Every entry in this file is a machine-learned estimate of what the listed functional would return, not a calculated or measured result. Some random noise has been added.

Checked the surrogate r2SCAN segregation energy (best interface site versus semiconductor bulk, negative values favour pile-up) for a substitutional Ga atom at the plane of contact between TiPdGe and SiGe(100) (remark: an idealized interface) and got -0.4 eV.
The table lists the surrogate r2SCAN segregation energy (minimum dopant energy over interface sites minus its energy within the semiconductor) for a substitutional Sb atom in the interfacial region of Ca/Si(110) (remark: an idealized interface) as about -2.0 eV.
As for B on the Ge sublattice at the PdH (relaxed from COD 1539199)/Ge(110) interface (remark: an idealized interface), the best-site segregation energy with surrogate r2SCAN comes out at -0.13 eV.
The work of separation obtained with surrogate r2SCAN+rVV10 for Tl(0001) on PtSi(011) with 2.6 Cl atoms per square nanometre between them (remark: this method has passed no lab check, and failed one on pairs that react) is 0.8 J/m².
The surrogate r2SCAN+rVV10 number for the relaxed interfacial work of separation of Ni(001) in contact with YF3(111) across an interface containing 1.2e15 atoms/cm² of Mg (remark: this method failed a lab check: a work of adhesion's change between two substrates) is about 0.8 J/m².
Surrogate HSE06 predicts the complex binding energy (neutral defects, isolated defects minus complex) for an O–Fe defect pair (O_i–Fe_W) in 2H-WS2 to be about 0.89 eV.
Within surrogate r2SCAN, the segregation energy (best interface site versus semiconductor bulk, negative values favour pile-up) for P occupying one Si site at the junction of YGe and Si(110) (remark: an idealized interface) comes to -1.08 eV.
Density functional theory with surrogate HSE06 puts the complex binding energy for neutral pair from neutral constituents (isolated defects minus complex) for the complex formed by a titanium-for-magnesium substitution and interstitial gold (Ti_Mg–Au_i) in MgO at 4.2 eV.
In surrogate HSE06, the pairing energy (neutral pair from neutral constituents, positive = bound) associated with the yttrium-hafnium pair (Y_{Ge}–Hf_{i}) in diamond-cubic Ge is about 2.47 eV.
